crystal & symmetry & system & theory & remark & result \\
\hline
Fe3Rh7O15 & P63/mcm & - & ML-r²SCAN and HSE06 & - & electronic dielectric constant 7.68 \\
ZrCaO3 & Pm-3m & - & ML-r2SCAN & - & electronic dielectric constant 4.27 \\
bilayer InSiTe3 & - & - & ML-r²SCAN+rVV10 & this method failed a lab check & separation energy per unit area 0.260 J/m² \\
BaCu3Ge2 & C2/m & (20-1) surface & ML-r2SCAN & - & workfunction 3.24 eV \\
Sn16Mg15GeP32 & I-4 & - & ML-optB86b-vdW & - & ΔEf -0.26 eV per atom \\
FeTe2 & Pnnm & (100) surface, from the bulk band edges & ML-HSE06 & - & valence band maximum below the vacuum level 5.03 eV \\
LaLuLi2Te4 & P2/m & (102) slab & ML-r²SCAN+rVV10 & - & valence band maximum below the vacuum level 5.04 eV \\
stack of two CaBi2N2H10 monolayers & - & - & ML-r²SCAN+rVV10 & this method failed a lab check & separation energy per unit area 0.329 J/m² \\
Na2SrTa4O12 & P4/nbm & - & ML-r2SCAN & - & effective mass of a hole (m*h) 2.62 m₀ \\
tetragonal PbTiO3(100)/SnS(100) interface & - & - & ML-r²SCAN+rVV10 with HSE06 band edges & - & VBM of PbTiO3 relative to SnS -1.50 eV \\
Pt2CrAgSe6 & C2 & - & ML-r²SCAN+rVV10 & - & me* 0.56 m₀ \\
AlNiMnNb & Pmm2 & - & ML-r²SCAN+rVV10 & - & predicted VBM–CBM gap 0.00 eV \\